Estimates for ideal, clean interfaces

hexagonal Zr (10-11) grown on tetragonal AuI (001) / ML-estimated r2SCAN+rVV10 (remark: this method failed a lab check: work of separation) / work of separation 1.84 J/m²
tetragonal VNi3 (101) grown on orthorhombic RuB2 (100) / ML-estimated r2SCAN+rVV10 / work of separation 4.99 J/m²
Pm-3m SrTl(111) on P63/mmc AuSn(0001) / ML-estimated r2SCAN+rVV10 / work of separation 2.24 J/m²
P-3m1 MgBr2(0001) on P63mc GaN(0001)A / ML-estimated r2SCAN+rVV10 / work of separation 0.15 J/m²
face-centered cubic Pt (100) grown on tetragonal Pt2Si (101) / ML-estimated r2SCAN+rVV10 / work of separation 3.43 J/m²
hexagonal Tc (10-11) grown on orthorhombic YCuS2 (100) / ML-estimated r2SCAN+rVV10 (remark: this method failed a lab check: work of separation) / work of separation 2.07 J/m²
cubic AuZn (110) grown on tetragonal MoSi2 (101) / ML-estimated r2SCAN+rVV10 / work of separation 2.58 J/m²
tetragonal PdHg (111) grown on rhombohedral RbSmS2 (10-11) / ML-estimated r2SCAN+rVV10 (remark: this method failed a lab check: work of separation) / work of separation 0.84 J/m²
body-centered cubic K (111) grown on rhombohedral Bi2Se3 (0001) / ML-estimated r2SCAN+rVV10 (remark: this method failed a lab check: work of separation) / work of separation 0.93 J/m²
P6/mmm NbAu2(11-20) on Fm-3m La(100) / ML-estimated r2SCAN+rVV10 / work of separation 3.05 J/m²
ilmenite-type CaSnO3 (01-12) grown on hexagonal InN (11-20) / ML-estimated r2SCAN+rVV10 / work of separation 2.31 J/m²
trigonal CaCd2As2 (0001) grown on rhombohedral TlBiS2 (10-11) / ML-estimated r2SCAN+rVV10 / work of separation 0.49 J/m²
P63/mmc Ti(10-10) on I4/mcm BaTe2(100) / ML-estimated r2SCAN+rVV10 (remark: this method failed a lab check: work of separation) / work of separation 2.38 J/m²
Fe(110) on Ti-ended Ti2AlC(0001) (211 MAX structure) / ML-estimated r2SCAN+rVV10 (remark: this method has passed no lab check, and failed one on pairs that react) / work of separation 4.76 J/m²
hexagonal YSi2 (10-10) grown on orthorhombic PdS2 (001) / ML-estimated r2SCAN+rVV10 (remark: this method failed a lab check: work of separation) / work of separation 0.8 J/m²
tetragonal HfH2 (112) grown on bcc Cr (110) / ML-estimated r2SCAN+rVV10 / work of separation 2.84 J/m²
Pm-3m NbRh3(110) on Fd-3m MgAl2O4(110) / ML-estimated r2SCAN+rVV10 (remark: this method failed a lab check: work of separation) / work of separation 2.11 J/m²
antifluorite Na2O (111) grown on cubic CeO2 (111) / ML-estimated r2SCAN+rVV10 / work of separation 0.92 J/m²
Ca (111) on ThO2 (110) / ML-estimated r2SCAN+rVV10 (remark: this method failed a lab check: a work of adhesion's change between two substrates) / work of separation 1.04 J/m²
Immm Li2PdO2(011) on R-3m KErTe2(10-14) / ML-estimated r2SCAN+rVV10 / work of separation 0.74 J/m²
hexagonal Nb2GaC (0001) grown on cubic Ba3SnO (110) / ML-estimated r2SCAN+rVV10 / work of separation 1.57 J/m²
Pnnm RuP2(010) on I-42d SiO2(101) / ML-estimated r2SCAN+rVV10 / work of separation 1.78 J/m²
Im-3m Li(100) on P2/c YTaO4(11-1) / ML-estimated r2SCAN+rVV10 (remark: this method failed a lab check: work of separation) / work of separation 1.05 J/m²
hexagonal WC (11-20) grown on tetragonal TbPO4 (110) / ML-estimated r2SCAN+rVV10 (remark: this method failed a lab check: work of separation) / work of separation 1.94 J/m²